Estimated by a model fitted to DFT

- Pt(111)/C-terminated Ti$_3$AlC(001) stack: ML-estimated r²SCAN+rVV10 (remark: this method has passed no lab check, and failed one on pairs that react) W$_{sep}$ 4.73 J m⁻²
- ScRh$_3$(100)/Cu$_3$VSe$_4$(100): ML-estimated r²SCAN+rVV10 (remark: this method failed a lab check: work of separation) W$_{sep}$ 2.08 J m⁻²
- Pr(0001)/Mn$_2$Au(103): ML-estimated r²SCAN+rVV10 W$_{sep}$ 2.3 J m⁻²
- Pd(100)/Sc$_5$Si$_3$(10$\bar{1}$0): ML-estimated r²SCAN+rVV10 W$_{sep}$ 4.62 J m⁻²
- TiSi$_2$(010) (Fddd)/Li(111): ML-estimated r²SCAN+rVV10 W$_{sep}$ 2.02 J m⁻²
- β-W(110)/RuIn$_3$(101): ML-estimated r²SCAN+rVV10 (remark: this method failed a lab check: work of separation) W$_{sep}$ 4.1 J m⁻²
- FeNi$_3$(100)/SrHfO$_3$(010): ML-estimated r²SCAN+rVV10 (remark: this method failed a lab check: work of separation) W$_{sep}$ 1.7 J m⁻²
- Pm-3m RuAl(111) on I41/amd CaCrO4(101): ML-estimated r²SCAN+rVV10 (remark: this method failed a lab check: work of separation) W$_{sep}$ 1.91 J m⁻²